P-421c Pd4S(100) on P-3m1 Ge2Sb2Te5(0001)
functional: ML-r²SCAN+rVV10
interface dipole barrier: 0.4 eV

TiSn$_{7}$O$_{16}$ [Fmmm]
functional: ML-r²SCAN shifted to the HSE06 gap
Abbe no.: 30

Li$_{2}$KSb [P$\bar{4}$m2]
functional: ML-HSE06
electronic dipole polarizability: 15 Å³ per formula unit

Mg$_{2}$TeSe [Immm]
functional: ML-r2SCAN
first-moment Debye temperature: 290 K

ScNb$_{2}$CaO$_{6}$ [R3]
functional: ML-r²SCAN shifted to the HSE06 gap
photovoltaic efficiency limit of a 0.5 μm film from direct optical transitions: 26 %

CoPtC$_{6}$N$_{6}$ [Fm$\bar{3}$m]
functional: ML-r²SCAN and HSE06
maximum IR mode intensity: 980 km/mol

AuNb$_{4}$Se$_{4}$S$_{4}$ [R$\bar{3}$m]
functional: ML-r²SCAN+rVV10
density of states at the Fermi level: 0.49 per eV per atom

AlSeF [R3m], evaluated at temperature T = 300 K
functional: ML-r²SCAN+rVV10
volumetric heat capacity at constant volume: 1.9 MJ/(m³ K)

As$_{3}$Ru$_{3}$Pt$_{3}$S$_{13}$ [C2/m]
functional: ML-r²SCAN+rVV10
mean imaginary part of the interband dielectric function from 800 to 2500 nm: 6

a-Si–Ti–O–N (29.6 at.% Si, 5.6 at.% Ti, 53.1 at.% O and 11.7 at.% N)
functional: ML-r²SCAN+rVV10
remark: a learned potential made the glass
avg. CN of cations: 4.1

CrSi$_{2}$P$_{4}$ [I4/mcm], Si antisite on the P site, at the allowed chemical potentials that minimize its formation energy
functional: ML-r²SCAN+rVV10 with HSE06 band edges
remark: further charges may be stable
defect formation energy at the valence band maximum (q = +2): 1.3 eV

Cr$_{3}$ScKSi$_{3}$Se$_{13}$ [P4/nbm]
functional: ML-r²SCAN+rVV10 shifted to the HSE06 gap
photovoltaic efficiency limit of a 0.5 μm film from direct optical transitions: 24 %